Estimates from a network trained on simulations for materials that may not exist

When the Ru-terminated RuSi(111) (caesium chloride structure)–La(111) interface is calculated with ML-r2SCAN+rVV10 (remark: this method failed a lab check), the ideal work of separation is 3.30 J m⁻².
We ran ML-r2SCAN meta-GGA on triclinic Zn$_{16}$RuSi$_{15}$O$_{48}$ [P1] (temperature: 300) and found that its r2SCAN-BTE orientationally averaged lattice thermal conductivity at 300 K in the isotopically pure limit is 4.7 W m⁻¹ K⁻¹.